Machine-learning estimates, not calculations

Q: What does ML-estimated r²SCAN+rVV10 give for a film of tetragonal CuAl₂ (211) on cubic YMg (100)?
A: The work of separation is 2.72 J/m².

Task: estimate the ML-estimated r²SCAN+rVV10 result for a film of cubic HoTe (100) on hexagonal ScB₂ (11-20).
Answer: work of separation 1.74 J/m²

Task: estimate the ML-estimated r²SCAN+rVV10 result for a film of cubic YIr₂ (110) on hexagonal Mo₂GaC (0001).
Answer: work of separation 5 J/m²

Task: estimate the ML-estimated r²SCAN+rVV10 result for a film of antiperovskite Ti₃AlN (110) on tetragonal CuGaS₂ (101) (remark: this method failed a lab check: work of separation).
Answer: work of separation 2.95 J/m²

Task: estimate the ML-estimated r²SCAN+rVV10 result for P63/mmc Cr2AlC(0001) on P63/mmc Sr(0001).
Answer: work of separation 2.2 J/m²

Task: estimate the ML-estimated r²SCAN+rVV10 result for a film of B2 TbMg (100) on orthorhombic Ta₃S₂ (010).
Answer: work of separation 2.15 J/m²

Task: estimate the ML-estimated r²SCAN+rVV10 result for a film of tetragonal FePt (101) on orthorhombic BaCl₂ (001) (remark: this method failed a lab check: work of separation).
Answer: work of separation 0.62 J/m²

Q: What does ML-estimated r²SCAN+rVV10 give for a film of cubic ZrN (100) on cubic Ar (100) (remark: this method failed a lab check: work of separation)?
A: The work of separation is 0.19 J/m².

Q: What does ML-estimated r²SCAN+rVV10 give for a film of cubic NbO (100) on tetragonal SrGa₄ (112)?
A: The work of separation is 2.9 J/m².

Q: What does ML-estimated r²SCAN+rVV10 give for a film of cubic GaSb (110) on orthorhombic Rb₂S₃ (100)?
A: The work of separation is 0.63 J/m².

Q: What does ML-estimated r²SCAN+rVV10 give for Mo (110)/LiTaO₃ (11−20) (remark: this method failed a lab check: a work of adhesion's change between two substrates)?
A: The work of separation is 2.1 J/m².

Q: What does ML-estimated r²SCAN+rVV10 give for R-3m PtCoO2(01-12) on Fm-3m Co2FeAl(110)?
A: The work of separation is 3 J/m².

Task: estimate the ML-estimated r²SCAN+rVV10 result for a film of cation-ordered rock-salt Li₃NbO₄ (110) on tetragonal CdSnP₂ (110).
Answer: work of separation 0.64 J/m²

Task: estimate the ML-estimated r²SCAN+rVV10 result for Fm-3m Ag(100) on Im-3m K(100).
Answer: work of separation 0.84 J/m²

Q: What does ML-estimated r²SCAN+rVV10 give for a film of orthorhombic CaAg (010) on rhombohedral IrF₃ (10-11) (remark: this method failed a lab check: work of separation)?
A: The work of separation is 3.86 J/m².

Task: estimate the ML-estimated r²SCAN+rVV10 result for a film of rhombohedral HgIn (10-14) on hcp Er (10-10).
Answer: work of separation 2.52 J/m²